Surrogate-model predictions

Crystal & Functional & Remark & Result \\
\hline
4H SiC(0001)A on Fm-3m Cs2GeF6(111) & ML-predicted r2SCAN+rVV10 & - & work of separation (WoS) 0.66 J/m^2 \\
Pmmn CuTe(001) on Cmcm SrSn(001) & ML-predicted r2SCAN+rVV10 & - & work of separation (WoS) 0.55 J/m^2 \\
tetragonal thallium indium ditelluride (110)/cubic lithium sulfide (111) interface & ML-predicted r2SCAN+rVV10 & - & work of separation (WoS) 0.28 J/m^2 \\
cubic lanthanum monoselenide (100)/ReO3-type scandium fluoride (110) interface & ML-predicted r2SCAN+rVV10 & this method failed a lab check: work of separation & work of separation (WoS) 0.75 J/m^2 \\
trigonal Sb$_{2}$Te(0001)/cubic argon(100) interface & ML-predicted r2SCAN+rVV10 & this method failed a lab check: work of separation & work of separation (WoS) 0.14 J/m^2 \\
orthorhombic chrome carbide (001)/rhombohedral Ti$_{8}$C$_{5}$(01-12) interface & ML-predicted r2SCAN+rVV10 & - & work of separation (WoS) 4 J/m^2 \\
hexagonal hafnium(10-11)/body-centered cubic molybdenum(111) interface & ML-predicted r2SCAN+rVV10 & - & work of separation (WoS) 4.31 J/m^2 \\
tetragonal CdZnTe$_{2}$(100) [zincblende (110)]/orthorhombic silver(III) oxide (010) interface & ML-predicted r2SCAN+rVV10 & - & work of separation (WoS) 1.96 J/m^2 \\
Pm-3m SmRh(111) on Pm-3m ZrRu(100) & ML-predicted r2SCAN+rVV10 & - & work of separation (WoS) 3.95 J/m^2 \\
hexagonal tantalum disulfide (0001)/hexagonal tantalum diboride (10-11) interface & ML-predicted r2SCAN+rVV10 & - & work of separation (WoS) 1.22 J/m^2 \\
Fm-3m TiN(100) on Cmc21 BaZnF4(110) & ML-predicted r2SCAN+rVV10 & this method failed a lab check: work of separation & work of separation (WoS) 0.95 J/m^2 \\
hexagonal Nb$_{3}$S$_{4}$(10-10)/bct indium(110) interface & ML-predicted r2SCAN+rVV10 & - & work of separation (WoS) 1.46 J/m^2 \\
tetragonal Ti$_{4}$O$_{5}$(001)/monoclinic CuNbO$_{3}$(110) interface & ML-predicted r2SCAN+rVV10 & this method failed a lab check: work of separation & work of separation (WoS) 1.77 J/m^2 \\
Ti(0001) on Ta2B(101) (CuAl2 structure) & ML-predicted r2SCAN+rVV10 & this method has passed no lab check, and failed one on pairs that react & interfacial cleavage energy 4.78 J/m^2 \\
CaF2-type nickel disilicide (110)/orthorhombic hafnium monosilicide (001) interface & ML-predicted r2SCAN+rVV10 & - & work of separation (WoS) 2.21 J/m^2 \\
cubic strontium telluride (100)/tetragonal lithium cyanamide (101) interface & ML-predicted r2SCAN+rVV10 & - & work of separation (WoS) 0.53 J/m^2 \\